Within ML-r²SCAN+rVV10 with HSE06 band edges, tetragonal AgInSe2(101) on cubic Ge(100) is found to have a conduction offset (film less substrate) of -0.70 eV. Within ML-DFT-r2SCAN, AlV3Ag3Pt9 (Pm-3n) is found to have a log moment slope with log volume of 1.38. NaPF6 (sodium hexafluorophosphate) (No. 148) was studied in ML-DFT-r2SCAN, where its vibrational free energy (200 K) equals 56.5 meV/atom. Within ML-DFT-r2SCAN, KNiIn6 (No. 123) is found to have a magnetic moment of 0.000 μB per atom.